ML estimates

compound	method	remark	result
TiO2(101) [I4_1/amd]/Mg3Nb6O11(11-20) interface	ML-r2SCAN+rVV10 with HSE06 band edges	-	band offset VBM(TiO2) − VBM(Mg3Nb6O11) -3.13 eV
La2Zr2O7(110)/MgTe2(100) interface	ML-r2SCAN+rVV10 with HSE06 band edges	-	band offset VBM(La2Zr2O7) − VBM(MgTe2) -2.13 eV
AgScO2(0001)/monoclinic BiVO4(010) interface	ML-r2SCAN+rVV10 with HSE06 band edges	-	band offset VBM(AgScO2) − VBM(BiVO4) 2.15 eV
InSe(0001) [P-6m2]/Ag3AsSe3(11-20) interface	ML-r2SCAN+rVV10 with HSE06 band edges	-	band offset VBM(InSe) − VBM(Ag3AsSe3) -1.00 eV
Fm-3m Cs2PbCl6(111) on I41/amd MgCrO4(100)	ML-r2SCAN+rVV10 with HSE06 band edges	-	band offset VBM(Cs2PbCl6) − VBM(MgCrO4) 0.35 eV
Cr2O3(01-12)/CdP2(100) interface	ML-r2SCAN+rVV10 with HSE06 band edges	-	band offset VBM(Cr2O3) − VBM(CdP2) -1.68 eV
LaOCl(001)/RbTmO2(10-14) interface	ML-r2SCAN+rVV10 with HSE06 band edges	4f levels left out	band offset VBM(LaOCl) − VBM(RbTmO2) -2.64 eV
RbLaS2(10-14)/Ga2AsP(001) [zincblende (100)] interface	ML-r2SCAN+rVV10 with HSE06 band edges	-	band offset VBM(RbLaS2) − VBM(Ga2AsP) -1.86 eV